Learned estimates of DFT results

ML-r2SCAN meta-GGA run on (Tl,Ga)Ox-inserted amorphous SiO2/HfO2 (inserted cations: 75% Tl, 25% Ga) (remark: a learned potential made the glass; this method failed a lab check; the HfO2 is largely crystalline) finished: gate threshold voltage shift = -1.036 V
ML-r2SCAN meta-GGA run on rhombohedral Bi2KSbO6 in R3 finished: valence-band hole effective mass = 5.0 m_e
ML-RPBE run on rhombohedral ZnCu2Ba(10-17) in R-3m finished: E_ads(H) from RPBE = -0.34 eV
ML-DFT (PBEsol) run on orthorhombic CuTiB(021) in Cmcm finished: surface energy = 2.84 J m-2
ML-r²SCAN+rVV10 with HSE06 band edges run on Nb(110) coating on LiTaO3(11−20) finished: n-type SBH = 1.04 eV
ML-r2SCAN meta-GGA run on tetragonal Al8Ga4Y(310) in I4/mmm finished: surface energy = 0.78 J m-2
ML-r²SCAN+rVV10 with HSE06 band edges run on face-centered cubic Au(111) on top of hexagonal BaNiO3(10-10) (remark: this method failed a lab check) finished: n-type SBH = 1.53 eV
ML-HSE06 hybrid DFT run on triclinic Fe6Y17SbO36 in P1 finished: predicted band gap Eg = 2.60 eV
ML-HSE06 hybrid DFT run on Cd4TeSe2O in I-42m finished: electronic part of the relative permittivity (εel) = 6.48
ML-r²SCAN with HSE06 band edges run on NbN on Si(111), with segregated In (remark: this method failed a lab check) finished: n-type SBH = 0.59 eV
ML-r²SCAN+rVV10 run on monolayer SnSe2 on Al(111) finished: work of separation without relaxation = 4.88 J m-2
ML-r2SCAN meta-GGA run on Ti on InAlP2(001) finished: γ_int = -1.43 J m-2